Please note that all values here are machine-learned estimates of the indicated method's results, not actual calculations or measurements. Some random noise has been added.

When the Si_Se–Re_Zn complex in zinc(II) selenide (ZnSe) is treated with ML-predicted HSE06, the binding energy (positive if they attract) (between neutral defects) is 3.6 eV.
The short answer is that the ML-predicted HSE06 binding energy of the complex for neutral pair from neutral constituents (isolated defects minus complex) for Cr at an interstitial site next to Cu at an interstitial site in Ge is about 0.5 eV.
The short answer is that the ML-predicted HSE06 E_bind (positive if bound) for neutral pair from neutral constituents for a Sc_Si-Ag_i pair in zinc-blende SiGe (long-range-ordered alloy) is 1.51 eV.
What does ML-predicted HSE06 give for the Eb for neutral pair from neutral constituents (isolated defects minus complex) of a N substitutional on Si next to an Y substitutional on Si in zinc-blende SiGe (ordered alloy structure)? 1.45 eV.
